| crystal | symmetry | functional | reflectance at the dip minimum [%] |
|---|---|---|---|
| Pr4RuAg | F-43m | ML-r²SCAN+rVV10 | 56 |
| Tb2Os2Al | Immm | ML-DFT-r2SCAN | 46 |